Calculated results with some random noise added

approximate r²SCAN gives migration of the Ni interstitial in monoclinic O₂Zr [P2₁/c] (neutral charge state) an E_mig within the (1 0 0) plane of 1.44 eV.
approximate r²SCAN predicts that migration of the Li interstitial in ordered zinc blende Si₀.₅Ge₀.₅ [F-43m] (1+ charge state) has a migration energy (Em) for three-dimensional transport of 0.68 eV.
approximate r²SCAN predicts that migration of the Pd interstitial in bixbyite O₃Sc₂ [Ia-3] (neutral charge state) has a migration energy (Em) for three-dimensional transport of 0.43 eV.
approximate r²SCAN gives P migration by the vacancy mechanism in BAs [F-43m] (zinc-blende, on As's site, paired with a vacancy of As, charge +1) (remark: r2SCAN's barrier changed by +0.53 eV from the smaller supercell to the larger, so it may not be converged in the cell's size; The final single points moved r2SCAN's barrier by -0.16 eV, so it depends on the k-points, or on which electronic state a run finds; In r2SCAN the search met a form with two or more host atoms on other elements' sites, 4.3 eV under the path's top; In r2SCAN a state with 2 unpaired electrons is lower at the lowest form or the saddle, and no path was calculated in it) a migration energy (Em) for three-dimensional transport of 5.69 eV.
approximate r²SCAN gives migration of the In interstitial in zinc blende TeZn [F-43m] (1+ charge state) (remark: The lowest form's or the saddle's largest moves, in the smaller cell and then in HSE06, add up to over 0.8 Å, so HSE06's value is less sure) a migration energy (Em) for three-dimensional transport of 0.14 eV.
approximate r²SCAN predicts that migration of the Sb interstitial in corundum Al₂O₃ [R-3c] (1- charge state) (remark: In r2SCAN a form with the displaced host atom further from the guest, or the host further rearranged, lies up to 0.2 eV below the lowest compact form) has a migration energy (Em) for three-dimensional transport of 1.63 eV.
approximate r²SCAN gives migration of the B interstitial in α-quartz O₂Si [P3₂21] (1- charge state) (remark: The r2SCAN search in the smaller supercell gave a path whose top lies 0.4 eV above this path's highest saddle in that same cell) a migration energy (Em) for three-dimensional transport of 2.63 eV.
approximate HSE06 predicts that migration of the In interstitial in bixbyite O₃Y₂ [Ia-3] (1+ charge state) has a migration energy (Em) for three-dimensional transport of 0.84 eV.
approximate r²SCAN predicts that migration of the Sn_{Al}–V_{Al} pair in wurtzite AlN [P6₃mc] (2- charge state) has an E_mig within the (0 0 1) plane of 2.94 eV.
approximate r²SCAN predicts that migration of the S interstitial in orthorhombic F₃Y [Pnma] (2- charge state) has an E_mig within the (1 0 0) plane of 1.08 eV.
approximate r²SCAN predicts that Sb migration by the interstitial mechanism in SnO [P4/nmm] (tetragonal, charge +1) has an E_mig within the (0 0 1) plane of 0.59 eV.
approximate r²SCAN gives migration of the Au interstitial in ordered zinc blende In₀.₅Ga₀.₅As [P-4m2] (1+ charge state) an E_mig within the (0 0 1) plane of 0.28 eV.
approximate r²SCAN gives migration of the S interstitial in bixbyite In₂O₃ [Ia-3] (2+ charge state) a migration energy (Em) for three-dimensional transport of 1.29 eV.
approximate r²SCAN gives migration of the C interstitial in fcc Ir [Fm-3m] a migration energy (Em) for three-dimensional transport of 1.21 eV.
approximate HSE06 gives migration of the In interstitial in zinc blende GaP [F-43m] (1+ charge state) a migration energy (Em) for three-dimensional transport of 1.27 eV.
approximate r²SCAN gives migration of the Se_{C}–V_{C} pair in diamond-cubic C [Fd-3m] (neutral charge state) (remark: r2SCAN's barrier changed by +0.40 eV from the smaller supercell to the larger, so it may not be converged in the cell's size; The program warned of excitonic_instability at the lowest form or on the highest hop, so an electronic state may not be the lowest; At the highest saddle the closed shell isn't the lowest electronic state) a migration energy (Em) for three-dimensional transport of 8.94 eV.
approximate r²SCAN gives migration of the P_{As}–V_{As} pair in zinc blende AsGa [F-43m] (1- charge state) a migration energy (Em) for three-dimensional transport of 2.43 eV.
approximate r²SCAN gives migration of the Sb interstitial in tetragonal O₃SrTi [I4/mcm] (5+ charge state) a migration energy (Em) for three-dimensional transport of 3.09 eV.